Estimated by a model fitted to DFT

Calculations on YbHg(111) with a LuMg(110) overlayer with ML-estimated r2SCAN+rVV10 yield a W_sep of 2.05 J m⁻².